Estimates for ideal, clean interfaces

formula  theory  remark  result
Sc(0001) on B-ended TiB2(0001) (aluminium diboride structure)  ML-r2SCAN+rVV10  this method has passed no lab check, and failed one on pairs that react  ideal work of separation (W_sep) 6.08 J/m^2
F-43m ZnS (110) covered by R-3 Y6WO12 (01-12)  ML-r2SCAN+rVV10  -  separation work 1.06 J/m^2
Immm Na2PtO2(010) on P-3m1 ZrS2(0001)  ML-r2SCAN+rVV10  -  separation work 0.7 J/m^2
P21/m HfTe3 (001) covered by Cmcm Hf3AlN (001)  ML-r2SCAN+rVV10  -  separation work 2.02 J/m^2
Pnnm RuAs2 (010) covered by Fd-3m LaPt2 (110)  ML-r2SCAN+rVV10  this method failed a lab check: work of separation  separation work 2.3 J/m^2
Cmcm TaB (010) covered by Fd-3m Pd13Te3 (100)  ML-r2SCAN+rVV10  -  separation work 5.46 J/m^2
P4/mbm Mo3B2 (100) covered by Fm-3m Pd (100)  ML-r2SCAN+rVV10  -  separation work 4.68 J/m^2
Fm-3m PbF2 (111) covered by R-3m Sb2Te3 (0001)  ML-r2SCAN+rVV10  -  separation work 0.35 J/m^2
Al(001) on GeO2(100) (rutile structure)  ML-r2SCAN+rVV10  this method failed a lab check: a work of adhesion's change between two substrates  ideal work of separation (W_sep) 1.86 J/m^2
CuPd(110) on C(111) (diamond structure)  ML-r2SCAN+rVV10  this method failed its lab check  ideal work of separation (W_sep) 1.83 J/m^2
P4/nmm BiOBr (001) covered by P63/mmc TaS2 (0001)  ML-r2SCAN+rVV10  this method failed a lab check: work of separation  separation work 0.24 J/m^2
R-3m CaCN2 (01-12) covered by I4/mmm TiGa3 (001)  ML-r2SCAN+rVV10  this method failed a lab check: work of separation  separation work 1.02 J/m^2
I41/amd In2S3 (001) covered by P41212 SiO2 (001)  ML-r2SCAN+rVV10  -  separation work 1.01 J/m^2
Pnma Ni3B(001) on Cmcm ZrGe2(010)  ML-r2SCAN+rVV10  -  separation work 3.88 J/m^2
Cmcm La3TaO7 (110) covered by Pnma YF3 (101)  ML-r2SCAN+rVV10  -  separation work 1.16 J/m^2
Fm-3m SrF2 (110) covered by Pm-3m Ti3AlN (110)  ML-r2SCAN+rVV10  this method failed a lab check: work of separation  separation work 1.65 J/m^2
P-6m2 TaN (11-20) covered by Pm-3m MgPd (111)  ML-r2SCAN+rVV10  -  separation work 3.06 J/m^2
F-43m SiGe (110) covered by P4/mmm MnGa (001)  ML-r2SCAN+rVV10  this method failed a lab check: work of separation  separation work 2.95 J/m^2
Cmcm TlI (001) covered by Pbcn Mo2C (111)  ML-r2SCAN+rVV10  this method failed a lab check: work of separation  separation work 1.27 J/m^2
Pm-3m BaSnO3 (110) covered by P63/mmc Co (10-10)  ML-r2SCAN+rVV10  this method failed a lab check: work of separation  separation work 2.25 J/m^2
Cmc21 Ge2ON2 (100) covered by Pm-3m CuAu3 (111)  ML-r2SCAN+rVV10  this method failed a lab check: work of separation  separation work 2.24 J/m^2
ZrN (001) (rock salt type) with a Pt (001) overlayer  ML-r2SCAN+rVV10  this method has passed no lab check, and failed one on pairs that react  ideal work of separation (W_sep) 3.96 J/m^2
P63/mmc CuS (0001) covered by Pm-3m LaSn3 (100)  ML-r2SCAN+rVV10  -  separation work 2.07 J/m^2
R3m MoS2 (0001) covered by P3221 CaIr2P2 (0001)  ML-r2SCAN+rVV10  -  separation work 0.67 J/m^2
P21/c Mg3P2O8 (011) covered by Pna21 CdP2 (100)  ML-r2SCAN+rVV10  -  separation work 0.42 J/m^2
P-6m2 ZrTe (10-11) covered by Pbcn V2C (110)  ML-r2SCAN+rVV10  -  separation work 3.25 J/m^2
Pm-3m Sc3InN(111) on Fm-3m Yb(110)  ML-r2SCAN+rVV10  -  separation work 2.02 J/m^2
P4/mbm V3B2(201) on F-43m YPtSb(110)  ML-r2SCAN+rVV10  this method failed a lab check: work of separation  separation work 2.7 J/m^2
Ibam V6Si5 (011) covered by P21/m MoTe2 (001)  ML-r2SCAN+rVV10  -  separation work 0.96 J/m^2
R-3c InF3 (01-12) covered by Pm-3m LaAlO3 (110)  ML-r2SCAN+rVV10  -  separation work 2.13 J/m^2
I-42d CuInSe2 (110) covered by R-3m RbErS2 (0001)  ML-r2SCAN+rVV10  -  separation work 0.25 J/m^2
Cmcm TaB (010) covered by P6/mmm TaB2 (0001)  ML-r2SCAN+rVV10  -  separation work 6.25 J/m^2